Values estimated by a neural network for possibly hypothetical materials (not first-principles results).

[ML-RPBE] (100) Ir5Te4 surface (P21): adsorption energy of H by RPBE = -0.31 eV
[ML-RPBE] (001) Au2Al surface (Pnma): adsorption energy of N by RPBE = 1.00 eV
[an ML model of the study of adsorption in HSE06+D4 (starting from r2SCAN+rVV10's structures)] (0001) NiCoSNbO6 surface (R-3): adsorption energy of CO by HSE06+D4 = -0.42 eV
[an ML model of the study of adsorption in HSE06 (starting from r2SCAN's structures)] (101) CoRh5Se6 surface (P1): adsorption energy of H2O by HSE06 = -0.54 eV
[ML-r²SCAN] (10-10) Li3Pd3Ga2 surface (P-62m): adsorption energy of N by r2SCAN = 0.44 eV
[ML-RPBE] (010) HfTi3P surface (Pmn21): adsorption energy of N by RPBE = -2.84 eV
[ML-r²SCAN] (103) W3Cr2 surface (P4/mmm): adsorption energy of F by r2SCAN = -1.89 eV
[ML-RPBE] (101) VPd2 surface (Immm): adsorption energy of H by RPBE = -0.42 eV
[an ML model of the study of adsorption in HSE06+D4 (starting from r2SCAN's structures)] (112) Y3Pd4Ga7 surface (C2/m): adsorption energy of CO by HSE06+D4 = -1.15 eV
[ML-RPBE] (010) Ru3Ni3Si2 surface (Pmn21): adsorption energy of OH by RPBE = -0.10 eV
[ML-r²SCAN] (010) Mg8Pt2Cu surface (P-1): adsorption energy of NH3 by r2SCAN = -0.75 eV
[ML-r²SCAN] (10-11) Co3FeP8 surface (R-3): adsorption energy of S by r2SCAN = -0.67 eV